Machine-learning estimates, not calculations

When diffusion of the Ga_Ge-Va_Ge complex in rutile GeO2 (space group P42/mnm, no. 136) (5- charge state) is calculated with ML-estimated r²SCAN, the migration barrier is 2.31 eV.